Estimates for ideal, clean interfaces

PtTe(0001) on top of YPt2(111) by ML-estimated r2SCAN+rVV10 => interfacial work of separation 1.95 J/m^2
Pr2O2S(0001) on top of ZnSe(111)B by ML-estimated r2SCAN+rVV10 => interfacial work of separation 0.9 J/m^2
P21/m Ir4Si5(001) on Pnnm CuSe2(010) by ML-estimated r2SCAN+rVV10 => interfacial work of separation 1.49 J/m^2
P63/mmc Zr(0001) on Pm-3m LaPd3(100) by ML-estimated r2SCAN+rVV10 => interfacial work of separation 4.24 J/m^2
Ca3BN3(110) on top of ScPO4(110) by ML-estimated r2SCAN+rVV10 => interfacial work of separation 0.84 J/m^2
RbHoS2(0001) on top of BiPO4(0001) by ML-estimated r2SCAN+rVV10 => interfacial work of separation 0.44 J/m^2
Sr2Ge(100) on top of PbSb2O6(11-20) by ML-estimated r2SCAN+rVV10 => interfacial work of separation 2.18 J/m^2
hexagonal C(0001) on top of Ba3W2O9(11-20) by ML-estimated r2SCAN+rVV10 (remark: this method failed a lab check: work of separation) => interfacial work of separation 0.37 J/m^2
K(110) on top of HfSi(110) by ML-estimated r2SCAN+rVV10 => interfacial work of separation 0.86 J/m^2
Ni3Si(111) on top of AlN(11-20) by ML-estimated r2SCAN+rVV10 (remark: this method failed a lab check: work of separation) => interfacial work of separation 2.11 J/m^2
TlSbTe2(10-14) on top of CaF2(110) by ML-estimated r2SCAN+rVV10 => interfacial work of separation 0.3 J/m^2
MgO(100) on top of LuNiSb(100) by ML-estimated r2SCAN+rVV10 => interfacial work of separation 0.87 J/m^2
PbI2(0001) [4H polytype] on top of rhombohedral LaAlO3(0001) by ML-estimated r2SCAN+rVV10 => interfacial work of separation 0.3 J/m^2
LaOF(101) on top of rhombohedral Al2O3(11-23) by ML-estimated r2SCAN+rVV10 => interfacial work of separation 1.55 J/m^2
I4/mmm TaNi2(001) on F-43m CdS(110) by ML-estimated r2SCAN+rVV10 (remark: this method failed a lab check: work of separation) => interfacial work of separation 2.16 J/m^2
CuAu3(111) on top of CaSe(100) by ML-estimated r2SCAN+rVV10 (remark: this method failed a lab check: work of separation) => interfacial work of separation 0.88 J/m^2
Cr(110) on top of ScPt3(110) by ML-estimated r2SCAN+rVV10 => interfacial work of separation 5.3 J/m^2
I4/mcm CuAl2(110) on Fm-3m CaSe(100) by ML-estimated r2SCAN+rVV10 (remark: this method failed a lab check: work of separation) => interfacial work of separation 0.79 J/m^2
Ni3Ge(100) on top of La2O2Se(0001) by ML-estimated r2SCAN+rVV10 (remark: this method failed a lab check: work of separation) => interfacial work of separation 1.75 J/m^2
MnIr(112) on top of SiC(110) (F-43m) by ML-estimated r2SCAN+rVV10 (remark: this method failed a lab check: work of separation) => interfacial work of separation 3.4 J/m^2
Ta4N5(001) on top of SnTe(100) by ML-estimated r2SCAN+rVV10 (remark: this method failed a lab check: work of separation) => interfacial work of separation 1.16 J/m^2
F-43m NbRuSb(110) on I-42d CdSnP2(101) by ML-estimated r2SCAN+rVV10 => interfacial work of separation 1.89 J/m^2
Cmcm LaRh(001) on Fd-3m Si(100) by ML-estimated r2SCAN+rVV10 (remark: this method failed a lab check: work of separation) => interfacial work of separation 3.06 J/m^2
V2AlC(0001) on top of TlSbTe2(0001) by ML-estimated r2SCAN+rVV10 (remark: this method failed a lab check: work of separation) => interfacial work of separation 0.94 J/m^2